Machine-learning estimates, not calculations

When tetragonal Fe2B(211) with a fcc Cu(111) overlayer is calculated with surrogate r²SCAN+rVV10, the work of separation (WoS) is 3.6 J m⁻².
When a Mo(110)/MnP-type PtSi(210) stack is calculated with surrogate r²SCAN+rVV10 (remark: this method has passed no lab check, and failed one on pairs that react), the interfacial cleavage energy is 3.6 J m⁻².
When V(110) on Ca-ended CaZrO3(010) (orthorhombic perovskite structure) is calculated with surrogate r²SCAN+rVV10 (remark: this method failed a lab check: a work of adhesion's change between two substrates), the interfacial cleavage energy is 1.6 J m⁻².
We ran surrogate r²SCAN+rVV10 on β-CdUO4(010) with a tetragonal BaWO4(112) overlayer and found that its work of separation (WoS) is 0.6 J m⁻².
When cubic Rb2Te(110) with a fcc Al(100) overlayer is calculated with surrogate r²SCAN+rVV10 (remark: this method failed a lab check: work of separation), the work of separation (WoS) is 0.4 J m⁻².
We ran surrogate r²SCAN+rVV10 on R-3c LaAlO3(11-20) on R-3m CuInO2(01-12) and found that its work of separation (WoS) is 1.2 J m⁻².
When rock-salt NaI(110) with a bcc K(110) overlayer is calculated with surrogate r²SCAN+rVV10 (remark: this method failed a lab check: work of separation), the work of separation (WoS) is 0.3 J m⁻².
We ran surrogate r²SCAN+rVV10 on Pnma Pd3B(001) on I4/mmm TiGa3(112) and found that its work of separation (WoS) is 2.9 J m⁻².
When trigonal Ag2F(01-11) with a tetragonal Ti4O5(101) overlayer is calculated with surrogate r²SCAN+rVV10, the work of separation (WoS) is 3.5 J m⁻².
When tetragonal BiOI(001) with a cubic Pd3Sn(100) overlayer is calculated with surrogate r²SCAN+rVV10 (remark: this method failed a lab check: work of separation), the work of separation (WoS) is 1 J m⁻².
We ran surrogate r²SCAN+rVV10 on P-3m1 Sc2C(01-11) on I4/mmm TiGa3(112) and found that its work of separation (WoS) is 2.2 J m⁻².
We ran surrogate r²SCAN+rVV10 on antifluorite Rh2P(100) with a rhombohedral Zr3O(10-11) overlayer and found that its work of separation (WoS) is 4.7 J m⁻².
We ran surrogate r²SCAN+rVV10 on tetragonal MnGa(001) with a hexagonal La(0001) overlayer and found that its work of separation (WoS) is 2.6 J m⁻².
We ran surrogate r²SCAN+rVV10 on rhombohedral KPrO2(10-14) with a hexagonal TaB2(0001) overlayer (remark: this method failed a lab check: work of separation) and found that its work of separation (WoS) is 1.2 J m⁻².
We ran surrogate r²SCAN+rVV10 on cubic Ti2C(111) with a fcc Ag(111) overlayer and found that its work of separation (WoS) is 3.3 J m⁻².
When tetragonal CuGaS2(110) with a bcc Li(110) overlayer is calculated with surrogate r²SCAN+rVV10 (remark: this method failed a lab check: work of separation), the work of separation (WoS) is 1.6 J m⁻².
We ran surrogate r²SCAN+rVV10 on tetragonal SnO2(100) with an orthorhombic Co2Si(100) overlayer (remark: this method failed a lab check: work of separation) and found that its work of separation (WoS) is 2 J m⁻².
We ran surrogate r²SCAN+rVV10 on cubic CdS(110) with a cubic Mo3Ge(110) overlayer (remark: this method failed a lab check: work of separation) and found that its work of separation (WoS) is 2.3 J m⁻².
We ran surrogate r²SCAN+rVV10 on fcc Rh(111) with a cubic AuZn(100) overlayer and found that its work of separation (WoS) is 3.7 J m⁻².
When Pnma NiSi(111) on Immm V3B4(001) is calculated with surrogate r²SCAN+rVV10, the work of separation (WoS) is 4.6 J m⁻².
When orthorhombic Ir2Si(010) with an orthorhombic IrSi(101) overlayer is calculated with surrogate r²SCAN+rVV10, the work of separation (WoS) is 3.9 J m⁻².
We ran surrogate r²SCAN+rVV10 on P4/nmm InBi(001) on Pm-3m ZrIr3(111) and found that its work of separation (WoS) is 2.5 J m⁻².
When fcc Pt(100) with a hexagonal Hf5Al3N(10-10) overlayer is calculated with surrogate r²SCAN+rVV10, the work of separation (WoS) is 6.2 J m⁻².
When tetragonal Ca4As2O(101) with a rhombohedral TlBiTe2(01-12) overlayer is calculated with surrogate r²SCAN+rVV10, the work of separation (WoS) is 0.9 J m⁻².